Estimates, from a fitted model

# ML-estimated maximum zone-centre phonon frequency [cm⁻¹]; ML-estimated atomic volume Ω [Å³ per atom]; ML-estimated θ_D [kelvins]; ML-estimated bulk modulus [GPa]
KCu2AsW2O11 is 1045 13.52 334 73
PGe$_{2}$Te$_{2}$N$_{3}$ is 1175 20.3 246 38
Co$_{3}$As$_{7}$ is 332 15.87 436 140
NaTiNO (R$\bar{3}$m, rhombohedral) is 752 11.90 553 120
Mg2CuSi2O7 is 1054 11.19 605 110
PdS2F6 is 766 15.64 194 15
Sr$_{0.96}$Mg$_{0.04}$F$_{2}$ is 326 15.95 381 71
I4/mcm SrTe2 is 176 34.5 196 37
K$_{2}$Mn$_{3}$Te$_{4}$ is 208 31.9 154 20
Ba$_{2}$FeTeO$_{6}$ is 726 13.52 427 150
CsLiO is 552 20.0 199 26
Cr$_{0.02}$Sb$_{1.98}$Te$_{3}$ is 166 31.8 160 35
K$_{2.85}$Na$_{0.15}$P is 208 34.8 218 17
BrH$_{4}$ClO$_{4}$ is 3065 12.78 208 12
B$_{2}$WO$_{6}$ is 1465 11.64 400 47
MgAlH3S4 is 2163 18.57 288 19
LaAl$_{3}$Fe$_{4}$O$_{12}$ (R32, rhombohedral) is 778 10.17 622 200
SrGa$_{2}$P$_{2}$ is 342 22.4 360 65
TaGeS is 363 16.63 394 150
Cd$_{2}$Si (Fm$\bar{3}$m, cubic) is 202 21.9 271 63
CaAl$_{2}$NiO$_{5}$ is 858 10.35 627 160
Cu$_{0.08}$Ag$_{0.92}$Cl is 164 21.6 153 42
VIn$_{2}$AgS$_{6}$ (P2/c, monoclinic) is 414 21.2 228 44
LuFe$_{3}$(NO$_{3}$)$_{4}$ is 1310 12.18 349 65
CrSe$_{5}$V is 355 21.3 209 32
Na$_{6}$In$_{3}$SbSe$_{9}$ is 240 26.2 195 27
Fm-3m Cs2NaSc0.99Ti0.01F6 is 494 17.57 288 36
SrCo4SiP2O12 is 1164 11.39 518 110
MnPS$_{0.56}$Se$_{2.44}$ (R$\bar{3}$, rhombohedral) is 544 23.1 202 34
S$_{13}$Sr$_{2}$ (P$\bar{1}$, triclinic) is 502 24.7 218 19
K$_{2}$Mn$_{3}$CoO$_{8}$ (Fd$\bar{3}$m, cubic) is 684 12.99 415 90
Sr$_{2}$Fe$_{0.14}$Ni$_{0.86}$TeO$_{6}$ is 755 12.36 396 140